About these data: all values are estimated by a machine-learned model of the named method and are neither calculated nor measured. Some random noise has been added.

Question: For ThO<sub>2</sub>(111) covered first with C impurities at 5.3e14 cm⁻² and then with NiAl(110) (remark: this method failed a lab check: a work of adhesion's change between two substrates), what is the film-substrate work of separation (including relaxation, with the impurity remaining on the surface where it is more stable) in ML-r²SCAN+rVV10? Answer: 0.5 J m⁻².
System: Ag(111) deposited over 1.2e15 N atoms per square centimetre on Mo<sub>5</sub>Si<sub>3</sub>(101) (remark: not checked against measurements); functional: ML-DFT (r2SCAN); relaxed separation energy per unit area: 1.0 J m⁻².
In the case of an interstitial Zn atom trapped by a vacancy with one Bi on neighbouring lattice sites in diamond-cubic Ge (Fd-3m, cubic) (remark: all defects neutral), the incremental interstitial binding energy from ML-hybrid DFT (HSE06) is about 3.9 eV.
When a single Na interstitial at the buried interface of Pt<sub>5</sub>Ga<sub>3</sub>-covered Si(001) (remark: an idealized interface) is treated with ML-DFT (r2SCAN), the bulk-to-interface segregation energy is -1.5 eV.
Question: For Pb(001) on WSi<sub>2</sub>(110) with an amount of Zr equivalent to 0.25 ML where the two meet (remark: this method has passed no lab check, and failed one on pairs that react), what is the relaxed adhesion energy (work per area to split the interface, minimized over which surface keeps the impurity) in ML-r²SCAN+rVV10? Answer: 1.79 J m⁻².
The pair binding energy for neutral pair from neutral constituents (positive if bound) that ML-hybrid DFT (HSE06) assigns to the (Coᵢ–Pdᵢ) defect complex in zinc blende Si₀.₅Ge₀.₅ (F4̄3m, no. 216, ordered mixed crystal) is 1.3 eV.
At the ML-r²SCAN+rVV10 level, the work of separation (relaxed, with the impurity staying on whichever surface gives the lower energy) for the Cu<sub>3</sub>Au(111)/Ni<sub>2</sub>Si(101) stack with 0.81 ML of Mn between the layers (remark: this method has passed no lab check, and failed one on pairs that react) is about 3.9 J m⁻².
Property: binding energy (positive if they attract) (between neutral defects); system: interstitial Co next to interstitial W in rhombohedral LaAlO3 (R-3c); ML-hybrid DFT (HSE06) value: 1.0 eV.
With the ML-DFT (r2SCAN) functional, the interface segregation energy (lowest-energy interface site minus semiconductor bulk site) for a substitutional C atom at the Mg/Ge(001) interface (remark: an idealized interface) works out to -0.4 eV.
